* PbTi0.25Ge0.75O3/NaSbO3 on CaTiO3(001): an ML model of a dielectric-dependent hybrid + SOC (remark: this method failed a lab check) valence-band edge of the first layer above that of the second layer 2.01 eV
* Ca0.5Ba0.5TiO3/SrTiO3 heterojunction, pseudomorphic on AgNbO3(001): an ML model of a dielectric-dependent hybrid + SOC (remark: this method failed a lab check) valence-band edge of the first layer above that of the second layer -0.05 eV
* β-In0.5Al1.5O3/β-AlGa0.75In0.25O3 heterojunction, pseudomorphic on β-Al0.5Ga1.5O3(010): an ML model of a dielectric-dependent hybrid + SOC (remark: this method failed a lab check) valence-band edge of the first layer above that of the second layer -0.15 eV
* PbHfO3/SrZrO3 heterojunction, pseudomorphic on PbHfO3(001): an ML model of a dielectric-dependent hybrid + SOC (remark: this method failed a lab check) valence-band edge of the first layer above that of the second layer 1.25 eV
* BiSc0.75Al0.25O3/CaSnO3 heterojunction, pseudomorphic on CaZrO3(001): an ML model of a dielectric-dependent hybrid + SOC (remark: this method failed a lab check) valence-band edge of the first layer above that of the second layer 1.56 eV
* β-Ga2O3/β-AlIn0.25Ga0.75O3 on β-Al1.25In0.25Ga0.5O3(001): an ML model of a dielectric-dependent hybrid + SOC (remark: this method failed a lab check) valence-band edge of the first layer above that of the second layer 0.11 eV
* Ba0.5Sr0.5Hf0.25Sn0.75O3/AgNbO3 heterojunction, pseudomorphic on KNbO3(001): an ML model of a dielectric-dependent hybrid + SOC (remark: this method failed a lab check) valence-band edge of the first layer above that of the second layer -1.33 eV
* Sr0.5Ba0.5TiO3/YScO3 heterojunction, pseudomorphic on BaHf0.75Ti0.25O3(001): an ML model of a dielectric-dependent hybrid + SOC (remark: this method failed a lab check) valence-band edge of the first layer above that of the second layer 0.41 eV
* Sr0.5Pb0.5Hf0.75Ge0.25O3/SrHf0.75Ti0.25O3 on YLuO3(001): an ML model of a dielectric-dependent hybrid + SOC (remark: this method failed a lab check) valence-band edge of the first layer above that of the second layer 0.93 eV
* CaSnO3/LaLu0.5Al0.5O3 heterojunction, pseudomorphic on PrScO3(001): an ML model of a dielectric-dependent hybrid + SOC (remark: this method failed a lab check) valence-band edge of the first layer above that of the second layer -1.02 eV
* PbTiO3/KSbO3 on SrSnO3(001): an ML model of a dielectric-dependent hybrid + SOC (remark: this method failed a lab check) valence-band edge of the first layer above that of the second layer 1.31 eV
* KNb0.25Ta0.75O3/NaNbO3 heterojunction, pseudomorphic on CaTiO3(001): an ML model of a dielectric-dependent hybrid + SOC (remark: this method failed a lab check) valence-band edge of the first layer above that of the second layer 0.03 eV
* KSb0.5Ta0.5O3/K0.5Ag0.5Nb0.75Sb0.25O3 heterojunction, pseudomorphic on NaNbO3(001): an ML model of a dielectric-dependent hybrid + SOC (remark: this method failed a lab check) valence-band edge of the first layer above that of the second layer -0.96 eV
* Ba0.5Pb0.5Zr0.5Ge0.5O3/LaYO3 heterojunction, pseudomorphic on SrSnO3(001): an ML model of a dielectric-dependent hybrid + SOC (remark: this method failed a lab check) valence-band edge of the first layer above that of the second layer 0.34 eV
* PbTi0.75Hf0.25O3/Sr0.5Ba0.5TiO3 heterojunction, pseudomorphic on PrScO3(001): an ML model of a dielectric-dependent hybrid + SOC (remark: this method failed a lab check) valence-band edge of the first layer above that of the second layer 0.63 eV
* PbSn0.75Zr0.25O3/SrSn0.75Zr0.25O3 heterojunction, pseudomorphic on GdScO3(001): an ML model of a dielectric-dependent hybrid + SOC (remark: this method failed a lab check) valence-band edge of the first layer above that of the second layer 1.22 eV
* LaY0.75Ga0.25O3/Pb0.5Ba0.5TiO3 heterojunction, pseudomorphic on AgNbO3(001): an ML model of a dielectric-dependent hybrid + SOC (remark: this method failed a lab check) valence-band edge of the first layer above that of the second layer -0.90 eV
* SrTi0.5Hf0.5O3/KNbO3 heterojunction, pseudomorphic on AgTa0.25Nb0.75O3(001): an ML model of a dielectric-dependent hybrid + SOC (remark: this method failed a lab check) valence-band edge of the first layer above that of the second layer -0.16 eV
* CaGe0.75Sn0.25O3/PbTiO3 heterojunction, pseudomorphic on PrScO3(001): an ML model of a dielectric-dependent hybrid + SOC (remark: this method failed a lab check) valence-band edge of the first layer above that of the second layer -1.46 eV
* NaSbO3/KNb0.75Ta0.25O3 heterojunction, pseudomorphic on NaTaO3(001): an ML model of a dielectric-dependent hybrid + SOC (remark: this method failed a lab check) valence-band edge of the first layer above that of the second layer -0.78 eV
* β-Al1.25In0.25Ga0.5O3/β-Ga0.5Al1.5O3 heterojunction, pseudomorphic on β-Al0.5Ga1.5O3(001): an ML model of a dielectric-dependent hybrid + SOC (remark: this method failed a lab check) valence-band edge of the first layer above that of the second layer 0.12 eV
* β-AlGaO3/β-Al0.75In0.5Ga0.75O3 heterojunction, pseudomorphic on β-Ga2O3(−201): an ML model of a dielectric-dependent hybrid + SOC (remark: this method failed a lab check) valence-band edge of the first layer above that of the second layer -0.48 eV
* SrSnO3/LaScO3 heterojunction, pseudomorphic on Ba0.5Pb0.5TiO3(001): an ML model of a dielectric-dependent hybrid + SOC (remark: this method failed a lab check) valence-band edge of the first layer above that of the second layer -0.80 eV
* PbTiO3/AgTa0.25Nb0.75O3 on SrTiO3(001): an ML model of a dielectric-dependent hybrid + SOC (remark: this method failed a lab check) valence-band edge of the first layer above that of the second layer 0.34 eV
* SrSn0.25Zr0.75O3/Bi0.5La0.5ScO3 heterojunction, pseudomorphic on KTa0.25Nb0.75O3(001): an ML model of a dielectric-dependent hybrid + SOC (remark: this method failed a lab check) valence-band edge of the first layer above that of the second layer -1.44 eV
* LaScO3/LaIn0.5Lu0.5O3 on Ba0.5Pb0.5Zr0.25Sn0.75O3(001): an ML model of a dielectric-dependent hybrid + SOC (remark: this method failed a lab check) valence-band edge of the first layer above that of the second layer -0.23 eV
* β-AlGa0.5In0.5O3/β-Ga0.5Al1.5O3 heterojunction, pseudomorphic on β-AlGaO3(010): an ML model of a dielectric-dependent hybrid + SOC (remark: this method failed a lab check) valence-band edge of the first layer above that of the second layer 0.18 eV
* Sr0.5Pb0.5TiO3/Sr0.5Ca0.5ZrO3 on KTaO3(001): an ML model of a dielectric-dependent hybrid + SOC (remark: this method failed a lab check) valence-band edge of the first layer above that of the second layer 1.48 eV
* β-AlGa0.5In0.5O3/β-Al1.25In0.25Ga0.5O3 heterojunction, pseudomorphic on β-Al0.5Ga1.5O3(010): an ML model of a dielectric-dependent hybrid + SOC (remark: this method failed a lab check) valence-band edge of the first layer above that of the second layer 0.13 eV
* SrGe0.25Sn0.75O3/YGaO3 heterojunction, pseudomorphic on PbTiO3(001): an ML model of a dielectric-dependent hybrid + SOC (remark: this method failed a lab check) valence-band edge of the first layer above that of the second layer -0.46 eV
* NaNbO3/BiInO3 heterojunction, pseudomorphic on PrScO3(001): an ML model of a dielectric-dependent hybrid + SOC (remark: this method failed a lab check) valence-band edge of the first layer above that of the second layer -0.57 eV
* La0.5Bi0.5Sc0.5Y0.5O3/Ba0.5Pb0.5Zr0.5Sn0.5O3 heterojunction, pseudomorphic on CaZrO3(001): an ML model of a dielectric-dependent hybrid + SOC (remark: this method failed a lab check) valence-band edge of the first layer above that of the second layer 0.61 eV